Estimates for ideal, clean interfaces

formula, theory, remark, result
Tl(0001) on Ru-ended RuSi(111) (caesium chloride structure), ML-estimated r²SCAN+rVV10, "this method has passed no lab check, and failed one on pairs that react", work of interfacial separation per unit area 1.9 J/m^2
trigonal Ag2BaS2(0001) on top of tetragonal CuPN2(100), ML-estimated r²SCAN+rVV10, -, interface separation energy 1.4 J/m^2
P-6m2 ZrTe(10-10) on Pna21 BiInO3(110), ML-estimated r²SCAN+rVV10, this method failed a lab check: work of separation, interface separation energy 0.4 J/m^2
orthorhombic CuSbS2(001) on top of tetragonal InGaAs2(001) [zincblende (100)], ML-estimated r²SCAN+rVV10, -, interface separation energy 0.6 J/m^2